Learned estimates of DFT results for real and hypothetical materials (not simulated directly)

Formula  Space group  Functional  Spin splitting of the valence band [meV]
Na$_2$MgP$_4$O$_{12}$  No. 96  ML-r²SCAN + spin-orbit coupling  0.05
FrAgPS$_3$  No. 12  ML-r²SCAN + spin-orbit coupling  0.00
Na$_6$Ca$_5$Mg$_2$Be$_4$H$_{28}$  No. 2  ML-r²SCAN + spin-orbit coupling  0.00
C12H13NO3S  P21  ML-r²SCAN + spin-orbit coupling  0.01
RbSr$_2$P$_5$O$_{15}$  No. 4  ML-r²SCAN + spin-orbit coupling  0.06
Na$_4$Ge$_5$Te$_6$As$_6$  No. 72  ML-r²SCAN + spin-orbit coupling  0.00
KAg$_3$S$_2$  No. 12  ML-r²SCAN + spin-orbit coupling  0.00
CaAl2Se4  I-4  ML-r²SCAN + spin-orbit coupling  17.75
ordered Fr$_2$Te$_{0.8}$Se$_{0.2}$  No. 87  ML-r²SCAN + spin-orbit coupling  0.00
Sr$_6$Si$_2$NF  No. 69  ML-r²SCAN + spin-orbit coupling  0.00
AgSi$_2$LaS$_6$  No. 15  ML-r²SCAN + spin-orbit coupling  0.00
CsSiTe$_3$  No. 9  ML-r²SCAN + spin-orbit coupling  9.54
Mg$_3$SiO$_4$F$_2$  No. 62  ML-r²SCAN + spin-orbit coupling  0.00
Cd$_3$Sb$_4$O$_6$F$_6$  No. 217  ML-r²SCAN + spin-orbit coupling  0.01
Ra$_2$NaIO$_6$  No. 1  ML-r²SCAN + spin-orbit coupling  5.18
Li$_3$Sr$_2$PaS$_6$  No. 12  ML-r²SCAN + spin-orbit coupling  0.00
K2LaGa21Sn4O38  P1  ML-r²SCAN + spin-orbit coupling  0.29
RbMgPO$_4$ (rubidium magnesium phosphate)  No. 62  ML-r²SCAN + spin-orbit coupling  0.00
Rb$_3$NaNp$_2$O$_9$  No. 164  ML-r²SCAN + spin-orbit coupling  0.00
Tl3In(AsO4)2  C2/m  ML-r²SCAN + spin-orbit coupling  0.00
Fr$_4$CoPbSe$_2$S$_4$  No. 12  ML-r²SCAN + spin-orbit coupling  0.00
C14H15Br3O  P21  ML-r²SCAN + spin-orbit coupling  1.34
Bi$_7$Ta$_3$O$_{18}$  No. 12  ML-r²SCAN + spin-orbit coupling  0.00
Ba$_2$SrSb$_3$F$_{15}$  No. 15  ML-r²SCAN + spin-orbit coupling  0.00
ZrI$_4$ (zirconium tetraiodide)  No. 15  ML-r²SCAN + spin-orbit coupling  0.00
C$_6$H$_4$Cl$_2$N$_2$O  No. 15  ML-r²SCAN + spin-orbit coupling  0.00
Y$_3$O$_3$ClF$_2$  No. 164  ML-r²SCAN + spin-orbit coupling  0.00
TlC$_3$N$_2$H$_6$S  No. 2  ML-r²SCAN + spin-orbit coupling  0.00
Cd$_6$I$_3$BrO$_4$  No. 8  ML-r²SCAN + spin-orbit coupling  0.46
PtSO$_4$ (platinum(II) sulfate)  No. 9  ML-r²SCAN + spin-orbit coupling  49.48
NaMg$_3$Po$_3$I  No. 8  ML-r²SCAN + spin-orbit coupling  0.40
Mg2Al2SiGeN6  R3m  ML-r²SCAN + spin-orbit coupling  0.03